Predictions of a model fitted to DFT for known or invented materials (not calculations).

ML-r2SCAN with HSE06's shift predicts that melt-quenched amorphous La₀.₈₅Zr₀.₁₅O₁.₅₇₅ (remark: a learned potential made the glass; this method failed a lab check) has a predicted band gap energy by the Tauc method of 4.99 eV.
ML-DFT (r2SCAN) predicts that the GaN(0001̄)/NbS interface has an interfacial energy γ of 0.86 J m-2.
ML-DFT (r2SCAN) gives TcNa₃H₇ (space group P6₃/mmc, no. 194) an effective mass of electrons of 1.60 m_0.
ML-DFT (r2SCAN) predicts that Ru₂Ba₃TeO₉ (space group P4/m, no. 83) has a plasma energy ħω_p of 1.01 eV.
ML-r2SCAN+rVV10 predicts that NiRb₂S₂ (space group Immm, no. 71) (temperature: 300) has an isotope-pure κph at T = 300 K, averaged over directions (BTE, r2SCAN) of 3.9 W/m·K.
ML-hybrid DFT (HSE06) predicts that samarium incorporated on the barium sublattice in MgBa₄Si₂N₆ (space group Fddd, no. 70) (remark: further charges may be stable; 4f levels left out) has an E(0/+1) - E_VBM of 2.52 eV.
ML-r2SCAN+rVV10 with HSE06 band edges gives Sb(0001) [R3̄m] deposited on BaO(100) [Fm3̄m] (remark: this method failed a lab check) a φBn of 1.97 eV.
ML-HSE06 + SOC predicts that In0.875Al0.125As/GaAs on GaAs(001) (remark: this method failed a lab check) has a conduction band discontinuity ΔEc (positive if higher in the second layer) of 0.41 eV.